Within ML-DFT (r2SCAN), amorphous Hf36S29Ga26Zr9 oxide (remark: a learned potential made the glass) is found to have a low-frequency dielectric constant of 11. Within ML-DFT (r2SCAN), a-SnAlO<sub>x</sub>N<sub>y</sub> (Sn:Al = 71:29, O:N = 50:50) (remark: a learned potential made the glass) is found to have a low-frequency dielectric constant of 18. Within ML-DFT (r2SCAN), a-Hf<sub>0.65</sub>Nb<sub>0.25</sub>Zn<sub>0.1</sub>O<sub>2.025</sub> (remark: a learned potential made the glass) is found to have a low-frequency dielectric constant of 20. amorphous Fe80Sc20 oxynitride with 39% N was studied in ML-DFT (r2SCAN) (remark: a learned potential made the glass), where its low-frequency dielectric constant equals 19. a-Sn<sub>0.51</sub>Ge<sub>0.26</sub>Ti<sub>0.15</sub>Al<sub>0.08</sub>O<sub>1.96</sub> was studied in ML-DFT (r2SCAN) (remark: a learned potential made the glass), where its low-frequency dielectric constant equals 13. amorphous Si51N33La16 oxynitride with 5% N was studied in ML-DFT (r2SCAN) (remark: a learned potential made the glass), where its low-frequency dielectric constant equals 8. a-HfAlSiO<sub>x</sub>N<sub>y</sub> (Hf:Al:Si = 38:34:28, O:N = 35:65) was studied in ML-DFT (r2SCAN) (remark: a learned potential made the glass), where its low-frequency dielectric constant equals 15. a-P<sub>0.08</sub>Se<sub>0.56</sub>S<sub>0.36</sub> was studied in ML-DFT (r2SCAN) (remark: a learned potential made the glass), where its low-frequency dielectric constant equals 6.8. amorphous Nb93Cu7 oxide was studied in ML-DFT (r2SCAN) (remark: a learned potential made the glass), where its low-frequency dielectric constant equals 24. Within ML-DFT (r2SCAN), a-AlSiO<sub>x</sub>N<sub>y</sub> (Al:Si = 55:45, O:N = 50:50) (remark: a learned potential made the glass) is found to have a low-frequency dielectric constant of 9. Within ML-DFT (r2SCAN), amorphous In63Ti37 oxide (remark: a learned potential made the glass) is found to have a low-frequency dielectric constant of 20. a-SiBaO<sub>x</sub>N<sub>y</sub> (Si:Ba = 62:38, O:N = 92:8) was studied in ML-DFT (r2SCAN) (remark: a learned potential made the glass), where its low-frequency dielectric constant equals 9.